Machine-learning estimates, not calculations

ML-r²SCAN+rVV10 predicts that the interface between W (110) and rock salt-type SrO (110) (remark: this method failed a lab check: a work of adhesion's change between two substrates) has a work of separation of 1.9 J/m². ML-r²SCAN+rVV10 predicts that P4/mbm Hf3Si2(110) on Pnma LaFeO3(110) (remark: this method failed a lab check: work of separation) has a work of separation of 3 J/m². ML-r²SCAN+rVV10 predicts that the interface between Sr (001) and Si-ended W5Si3-type W₅Si₃ (110) (remark: this method has passed no lab check, and failed one on pairs that react) has a work of separation of 1.7 J/m². ML-r²SCAN+rVV10 predicts that a film of hexagonal TaSi₂ (101̄0) on hexagonal Zr₅Ge₃ (101̄0) has a work of separation of 3.9 J/m².